Estimates for ideal, clean interfaces

tetragonal Sn(101)/cubic V(110)
functional: surrogate r2SCAN+rVV10
work of separation per unit area: 3.11 J m⁻²

P63/mmc Tc(10-11) on I4/m Nb4N5(100)
functional: surrogate r2SCAN+rVV10
work of separation per unit area: 3.29 J m⁻²

tetragonal MnPt(101)/tetragonal V$_3$B$_2$(100)
functional: surrogate r2SCAN+rVV10
work of separation per unit area: 4.28 J m⁻²

cubic ZrIr$_3$(110)/tetragonal Sr$_2$TiO$_4$(001)
functional: surrogate r2SCAN+rVV10
remark: this method failed a lab check: work of separation
work of separation per unit area: 1.92 J m⁻²